According to ML-HSE06 hybrid DFT, Rb3TlV2Si3O14 [#6] has an optical dielectric constant of 2.83. At the ML-r²SCAN+rVV10 with HSE06 band edges level, Au(001) on MoO3(100) (molybdite structure) shows an electron barrier height of 0.41 eV.